Estimated by a model fitted to DFT

compound, method, remark, result
NdGa2(0001) [P6/mmm]/Sn(101) [I41/amd] stack, surrogate r2SCAN+rVV10, -, work of interfacial separation 2.12 J/m²
CaO(100) [Fm-3m]/Rh2O3(100) [Pbcn] stack, surrogate r2SCAN+rVV10, -, work of interfacial separation 1.19 J/m²
KAuO2(011) [Pmmm]/BiNbO4(010) [Pnna] stack, surrogate r2SCAN+rVV10, -, work of interfacial separation 0.5 J/m²
Cr3C(010) [Pnma]/TiSi(110) [Pnma] stack, surrogate r2SCAN+rVV10, -, work of interfacial separation 4.97 J/m²
CuSe2(010) [Pnnm]/TiAl(001) [P4/mmm] stack, surrogate r2SCAN+rVV10, -, work of interfacial separation 4.28 J/m²
Be(0001) coating on Pd2Si(0001) (Fe2P structure), surrogate r2SCAN+rVV10, "this method has passed no lab check, and failed one on pairs that react", work of separation (WoS) 2.91 J/m²
P21/m NbSe3(001) on P4/nmm ZrSiSe(001), surrogate r2SCAN+rVV10, -, work of interfacial separation 0.31 J/m²
Rh2P(110) [Fm-3m]/BAs(110) [F-43m] stack, surrogate r2SCAN+rVV10, this method failed a lab check: work of separation, work of interfacial separation 2.07 J/m²
Y2BiO2(001) [I4/mmm]/TiSi2(010) [Cmcm] stack, surrogate r2SCAN+rVV10, -, work of interfacial separation 2.6 J/m²
Ce(001) coating on YB-ended YB2(11−21) (aluminium diboride structure), surrogate r2SCAN+rVV10, "this method has passed no lab check, and failed one on pairs that react", work of separation (WoS) 2.57 J/m²
RuAl(110) coating on Al-ended Nb2AlC(0001) (211 MAX structure), surrogate r2SCAN+rVV10, "this method has passed no lab check, and failed one on pairs that react", work of separation (WoS) 4.25 J/m²
NbN(100) [Fm-3m]/TaO2(100) [P42/mnm] stack, surrogate r2SCAN+rVV10, -, work of interfacial separation 1.32 J/m²
Nb5N6(0001) [P63/mcm]/RuTe2(111) [Pa-3] stack, surrogate r2SCAN+rVV10, this method failed a lab check: work of separation, work of interfacial separation 2.17 J/m²
LiCoO2(10-14) [R-3m]/LaAlO3(110) [Pm-3m] stack, surrogate r2SCAN+rVV10, -, work of interfacial separation 1.09 J/m²
P42/mnm IrO2(110) on R-3m AgInO2(01-12), surrogate r2SCAN+rVV10, this method failed a lab check: work of separation, work of interfacial separation 2.32 J/m²
CoGa(110) [Pm-3m]/CuSe2(101) [Pnnm] stack, surrogate r2SCAN+rVV10, -, work of interfacial separation 1.57 J/m²
MoP(0001) [P-6m2]/Si2N2O(100) [Cmc21] stack, surrogate r2SCAN+rVV10, this method failed a lab check: work of separation, work of interfacial separation 3.21 J/m²
Ta(111) [Im-3m]/PtS2(0001) [P-3m1] stack, surrogate r2SCAN+rVV10, this method failed a lab check: work of separation, work of interfacial separation 3.52 J/m²
ThN(100) [Fm-3m]/Fe3O4(100) [Fd-3m] stack, surrogate r2SCAN+rVV10, -, work of interfacial separation 2.93 J/m²
LaSe(100) [Fm-3m]/LaMg3(100) [Fm-3m] stack, surrogate r2SCAN+rVV10, -, work of interfacial separation 0.97 J/m²
R-3m AgInO2(01-12) on P212121 BeO2H2(001), surrogate r2SCAN+rVV10, -, work of interfacial separation 1.11 J/m²
W(110) coating on Si-ended Mo3Si(110) (A15 structure), surrogate r2SCAN+rVV10, "this method has passed no lab check, and failed one on pairs that react", work of separation (WoS) 4.35 J/m²
Ir(001) coating on Nb2O5(110) (B-type pentoxide structure), surrogate r2SCAN+rVV10, this method failed a lab check: a work of adhesion's change between two substrates, work of separation (WoS) 1.39 J/m²
NdScO3(001) [Pnma]/Ba3As2O8(01-12) [R-3m] stack, surrogate r2SCAN+rVV10, -, work of interfacial separation 1.38 J/m²